The numbers that follow are not calculations or measurements: all are machine-learned estimates of what the specified method would give. Some random noise has been added.

The ML-r2SCAN+rVV10 number for the relaxed work of separation of the Mg(0001)/LaB₆(111) interface after the addition of 1.2e15 atoms/cm² of zirconium (remark: this method has passed no lab check, and failed one on pairs that react) is about 2.1 J/m².
The ML-DFT-HSE06 prediction for the binding energy of the complex (positive means attraction) for neutral defects of Fe in an interstitial position paired with Ge-site Se (Fe_i–Se_Ge) in zincblende SiGe (an ordered alloy) is about 1.0 eV.
The value we adopt for the ML-DFT-HSE06 Eb for neutral pair from neutral constituents (positive means attraction) of the O_i–Vac_O complex in monoclinic InGaZnO4 (P2/m, alloy in an ordered configuration) is 5.4 eV.
For an interface between TiIr and Si(100) containing an interstitial chromium atom (remark: an idealized interface), the ML-DFT-r2SCAN interfacial segregation energy (energy at the preferred interface site, taking the semiconductor interior as zero) is -2.0 eV.
Q: What is the ML-DFT-HSE06 binding energy (neutral defects, isolated defects minus complex) for substitutional Si on the Sb site complexed with substitutional Si on the Sb site (Si_Sb–Si_Sb) in zinc-blende gallium(III) antimonide (No. 216)? A: about -0.21 eV.
ML-DFT-HSE06 | the vacancy-Co pair (V_O–Co_i) in fluorite CeO2 | pair binding energy (positive if bound) for neutral pair from neutral constituents | 1.4 eV
The ML-DFT-HSE06 result for the interstitial trapping energy of the complex formed when one boron atom in an interstitial position joins the vacancy-dopant cluster S3V in α-Ge (remark: all defects neutral) is 1.5 eV.
The ML-DFT-HSE06 prediction for the total binding energy of a vacancy with three Mg and one Te on neighbouring lattice sites in diamond cubic silicon (remark: all defects neutral) is 7.6 eV.
Method: ML-DFT-HSE06; property: interstitial binding energy (relative to the existing neutral cluster and a distant neutral interstitial, positive if bound); structure: the complex formed when a single nickel interstitial joins a vacancy decorated with four Sn on adjacent substitutional sites in silicon-I; value: 1.47 eV.
Result for Ag(111) bonded to Mo₅Si₃(101) with 9.6e14 atoms/cm² of oxygen in between (remark: this method has passed no lab check, and failed one on pairs that react), ML-r2SCAN+rVV10 level, work of separation (relaxed separated slabs minus the joined interface, per unit area, with the impurity on its preferred side): 0.8 J/m².
Applied to substitutional Pt neighboring Ta in an interstitial position in Ge, ML-DFT-HSE06 gives the E_bind for neutral pair from neutral constituents (positive means attraction) as 1.82 eV.
The table lists the ML-DFT-HSE06 interstitial binding energy (relative to the existing neutral cluster and a distant neutral interstitial, positive if bound) for an extra carbon atom between lattice sites bound to a dopant-vacancy complex of composition PV in diamond cubic Si as 4.9 eV.
ML-DFT-r2SCAN predicts the segregation energy (negative when the best interface site is more stable than a site inside the semiconductor) for interstitial manganese located at the Si(110)/IrSi (MnP type) boundary (remark: an idealized interface) to be -2.1 eV.
For a system consisting of the amorphous Ta₀.₈B₀.₂O₂.₃/Si₃Ge(001) interface with substitutional magnesium (remark: an idealized interface; a learned potential made the glass), the ML-DFT-r2SCAN bulk-to-interface transfer energy (dopant energy at the best interface site minus that in the semiconductor) is -2.9 eV.
